# Approximate values from a learned model for materials that may not exist (not calculations)

Task: estimate the ML-r2SCAN+rVV10 result for GeSc₈Te₁₂ (space group P3̄m1).
Answer: elastic shear modulus 24.5 GPa

Task: estimate the ML-DFT (r2SCAN) result for Ca3TmRh8 (space group C2).
Answer: enthalpy of formation -0.52 eV per atom

Task: estimate the ML-HSE06+SOC result for InAs/In0.25Al0.75As0.1875Sb0.8125 on GaSb(001) (remark: this method failed a lab check).
Answer: E_v(InAs) - E_v(In₀.₂₅Al₀.₇₅As₀.₁₈₇₅Sb₀.₈₁₂₅) -0.25 eV

Q: What does ML-DFT (r2SCAN) give for Ba2Ge2Al (space group C2/c)?
A: The predicted energy gap is 0.00 eV.

Task: estimate the ML-DFT (r2SCAN) result for amorphous SiO₂/HfO₂ with a mixed-oxide dipole layer (50% Nd, 50% Y) (remark: a learned potential made the glass; this method failed a lab check; the HfO2 is largely crystalline).
Answer: V_th shift -0.505 V

Task: estimate the ML-HSE06+SOC result for In0.75Ga0.25As0.5625P0.4375/AlAs0.9375P0.0625 on In0.4375Ga0.5625P(001) (remark: this method failed a lab check).
Answer: E_c(AlAs₀.₉₃₇₅P₀.₀₆₂₅) - E_c(In₀.₇₅Ga₀.₂₅As₀.₅₆₂₅P₀.₄₃₇₅) 0.40 eV

Q: What does ML-DFT (r2SCAN) give for InTe₆Zn₅ (space group P3m1)?
A: The elastic shear modulus is 20.3 GPa.

Task: estimate the ML-r2SCAN+rVV10 result for Ba₂BeP₂ (space group Ibam).
Answer: effective mass of holes 0.50 m_e

Task: estimate the ML-DFT (r2SCAN) result for Au₂LaSn₂ (space group P4/nmm).
Answer: incompressibility 87 GPa

Q: What does ML-r2SCAN+rVV10 give for a bilayer of Cr₃Se₄ (remark: this method failed a lab check)?
A: The work of adhesion (W_ad) is 0.368 J m⁻².

Task: estimate the ML-r2SCAN+rVV10 result for 1L-ZrS₃ supported on ZrSiTe.
Answer: unrelaxed W_sep 0.28 J m⁻²

Task: estimate the ML-DFT (r2SCAN) result for Tl-doped Cu at 500 K.
Answer: intergranular segregation free energy -0.75 eV

Task: estimate the ML-DFT (r2SCAN) result for a dilute Mg impurity in Sc (scandium) (space group I4/mmm).
Answer: dissolution energy from the elemental solute 0.01 eV

Q: What does ML-DFT (r2SCAN) give for AlP₃Sr₃(100) surface (space group Pnma)?
A: The VBM depth below vacuum is 3.10 eV.

Q: What does ML-r2SCAN+rVV10 with HSE06 band edges give for the IrO₂(110)/La₂O₂Se(011̄1) interface (remark: this method failed a lab check)?
A: The n-type Schottky barrier height is 2.46 eV.

Q: What does ML-r2SCAN+rVV10 give for Si₁₅.₁Ca₁₃.₉B₁₀.₇O₆₀.₂ glass (remark: a learned potential made the glass)?
A: The elastic modulus is 62 GPa.

Q: What does ML-r2SCAN+rVV10 give for Pb₂Pd₃Pt(213̄0) surface (space group P6₃/mmc)?
A: The WF is 4.32 eV.

Task: estimate the ML-r2SCAN+rVV10 with HSE06 band edges result for Cmcm YGe(001) on P4/nmm SrTiN2(001) (remark: this method failed a lab check).
Answer: n-type Schottky barrier height 0.14 eV

Q: What does ML-OFR2 give for Ag₂GaTi (space group Fm3̄m)?
A: The predicted energy gap is 0.00 eV.

Task: estimate the ML-r2SCAN+U result for Fe₃Na₅O₁₀Ti₂ (space group P1̄).
Answer: incompressibility 120 GPa

Task: estimate the ML-DFT (r2SCAN) result for DyHgRbTe₃ (space group Cmcm).
Answer: elastic shear modulus 11.9 GPa

Q: What does ML-r2SCAN with HSE06's shift give for Al₃₀.₅Y₁₀.₇O₅₂.₉N₅.₉ glass (remark: a learned potential made the glass; this method failed a lab check)?
A: The predicted band gap energy by the Tauc method is 5.04 eV.

Q: What does ML-r2SCAN+rVV10 give for bilayer Ni3Pb2Te2 (remark: this method failed a lab check)?
A: The work of adhesion (W_ad) is 0.483 J m⁻².

Task: estimate the ML-r2SCAN with HSE06 band edges result for Cr substituting for Nb (CrNb) in LiNbO₃ (lithium niobate) (space group R3c) (remark: further charges may be stable).
Answer: donor level (1+/0) above E_v 2.14 eV